Surrogate-model predictions for possibly hypothetical materials (not first-principles results):

Formula & Symmetry & Method & Formation energy [eV per atom] \\
\hline
GeInO(AsO4) & P21/c & ML-r2SCAN+U+rVV10 & -1.7 \\